ML-r2SCAN, quasi-harmonic to first order gives NbUC₂ (R3̄m) an average linear CTE at 300 K (r2SCAN) of 6 ppm/K. ML-r2SCAN, quasi-harmonic to first order predicts that Pr₂SbNbO₈ (C2) has an average linear CTE at 300 K (r2SCAN) of 10 ppm/K.